Estimated by a model fitted to DFT

## orthorhombic Y₃Ge₅ (001)/monoclinic Ag₂ZnSiO₄ (010)
estimated r2SCAN+rVV10 results
remark: this method failed a lab check: work of separation
work per unit area to separate the interface into two free surfaces: 1.45 J/m²

## cubic PtSn₂ (110)/cubic Au (111)
estimated r2SCAN+rVV10 results
work per unit area to separate the interface into two free surfaces: 1.72 J/m²

## hexagonal AlB₂ (101̄2)/cubic TiC (100)
estimated r2SCAN+rVV10 results
work per unit area to separate the interface into two free surfaces: 3.17 J/m²

## Im-3m Fe(110) on I4/mcm Hf2Ge(112)
estimated r2SCAN+rVV10 results
work per unit area to separate the interface into two free surfaces: 3.8 J/m²

## Sn (100) on BaSO₄ (100)
estimated r2SCAN+rVV10 results
remark: this method failed a lab check: a work of adhesion's change between two substrates
reversible work per unit area to separate the interface into two free surfaces: 0.37 J/m²

## monoclinic Pt₆Si₅ (001)/tetragonal Sn (100)
estimated r2SCAN+rVV10 results
work per unit area to separate the interface into two free surfaces: 1.98 J/m²

## cubic La (100)/orthorhombic ZrGe (010)
estimated r2SCAN+rVV10 results
work per unit area to separate the interface into two free surfaces: 2.25 J/m²

## Pm-3m TlBr(110) on Pbam Ca2SnO4(101)
estimated r2SCAN+rVV10 results
work per unit area to separate the interface into two free surfaces: 0.72 J/m²

## cubic TiRu (110)/cubic TiW (111) [bcc (111)]
estimated r2SCAN+rVV10 results
work per unit area to separate the interface into two free surfaces: 4.35 J/m²

## cubic Fe₃Si (110)/cubic ScRh₃ (110)
estimated r2SCAN+rVV10 results
work per unit area to separate the interface into two free surfaces: 4.64 J/m²

## Tl (0001) on SrMoO₄ (112)
estimated r2SCAN+rVV10 results
remark: this method failed a lab check: a work of adhesion's change between two substrates
reversible work per unit area to separate the interface into two free surfaces: 0.47 J/m²

## orthorhombic HfSi₂ (010)/orthorhombic Cr₃C₂ (001)
estimated r2SCAN+rVV10 results
work per unit area to separate the interface into two free surfaces: 4.17 J/m²

## P6/mmm TaB2(10-11) on Fm-3m BaF2(110)
estimated r2SCAN+rVV10 results
remark: this method failed a lab check: work of separation
work per unit area to separate the interface into two free surfaces: 0.87 J/m²

## Fddd Sc2Se3(001) on Pnma Sb2S3(100)
estimated r2SCAN+rVV10 results
work per unit area to separate the interface into two free surfaces: 0.4 J/m²

## orthorhombic Si₂N₂O (100)/orthorhombic SnWO₄ (010)
estimated r2SCAN+rVV10 results
work per unit area to separate the interface into two free surfaces: 1.43 J/m²

## orthorhombic Ga (100)/cubic Li₂Te (111)
estimated r2SCAN+rVV10 results
remark: this method failed a lab check: work of separation
work per unit area to separate the interface into two free surfaces: 0.52 J/m²

## cubic HoRh (100)/hexagonal YCo₅ (101̄0)
estimated r2SCAN+rVV10 results
work per unit area to separate the interface into two free surfaces: 4.16 J/m²

## cubic CdO (100)/orthorhombic Ca₃AsN (100)
estimated r2SCAN+rVV10 results
work per unit area to separate the interface into two free surfaces: 1.12 J/m²

## trigonal PtSe₂ (0001)/rhombohedral KLuS₂ (101̄4)
estimated r2SCAN+rVV10 results
remark: this method failed a lab check: work of separation
work per unit area to separate the interface into two free surfaces: 0.39 J/m²

## cubic Na (100)/tetragonal TaRu (110)
estimated r2SCAN+rVV10 results
work per unit area to separate the interface into two free surfaces: 1.45 J/m²

## cubic Cu (111)/orthorhombic AlGaN₂ (100) [wurtzite (11-20)]
estimated r2SCAN+rVV10 results
remark: this method failed a lab check: work of separation
work per unit area to separate the interface into two free surfaces: 1.79 J/m²

## cubic Pd (110)/rhombohedral B₆As (101̄1)
estimated r2SCAN+rVV10 results
remark: this method failed a lab check: work of separation
work per unit area to separate the interface into two free surfaces: 3.65 J/m²

## cubic V₃Si (100)/rhombohedral KLaTe₂ (101̄4)
estimated r2SCAN+rVV10 results
remark: this method failed a lab check: work of separation
work per unit area to separate the interface into two free surfaces: 1.63 J/m²

## orthorhombic ZrSi₂ (010)/cubic GeTe (100)
estimated r2SCAN+rVV10 results
remark: this method failed a lab check: work of separation
work per unit area to separate the interface into two free surfaces: 1.93 J/m²